Wherever a method is named below, the value is a machine-learned estimate of what it would give, not a calculation or measurement. Some random noise has been added.

Estimated r2SCAN predicts the relaxed work of separation (cost per unit area of detaching the film, with the impurity on the more favourable face) for Cu3Au(111) on CrB-type VB(101) with C at a dose of 5.9e14 cm^-2 between them (remark: not checked against measurements) to be 2.41 J/m2.
System: a film of In(101) on rock salt-type LiF(110) with a sheet density of 9.7e14 Mn atoms per cm² at the interface (remark: not checked against measurements); functional: estimated r2SCAN; work of separation after relaxation: 0.38 J/m².
Within the estimated r2SCAN approximation, the interfacial work of separation (both surfaces relaxed, impurity retained by the one that binds it more strongly) for the interface between Sb(0001) and WO2(111) (tugarinovite structure) containing Si impurities at 3.6e14 cm⁻² (remark: not checked against measurements) takes the value about 0.8 J/m2.
Estimated relaxed separation energy per unit area for the CuAu(101)/Zr-ended aluminium diboride-type ZrB2(0001) stack with 9.0e14 atoms/cm² of Cl between the layers (remark: not checked against measurements) (estimated r2SCAN): 0.1 J/m².
Turning to YOF(0001) (rhombohedral oxyfluoride structure) coated with CuAu(101), with 8.9e14 atoms/cm² of Cl at the boundary (remark: this method failed a lab check: a work of adhesion's change between two substrates), the estimated r2SCAN+rVV10 relaxed work of separation (impurity left on the energetically preferred surface) amounts to about 0.4 J/m2.
In the case of W(110) bonded to MoN(10-11) (δ-MoN structure) with a sheet density of 1.3e15 F atoms per cm² in between (remark: this method has passed no lab check, and failed one on pairs that react), the relaxed adhesion energy (work per area to split the interface, minimized over which surface keeps the impurity) from estimated r2SCAN+rVV10 is 1.6 J/m2.
If you need the relaxed work of separation (cost per unit area of detaching the film, with the impurity on the more favourable face) for Au(111) bonded to Mo-ended A15-type Mo3Si(001) with F at a dose of 5.6e14 cm^-2 in between (remark: not checked against measurements), estimated r2SCAN gives 0.8 J/m2.
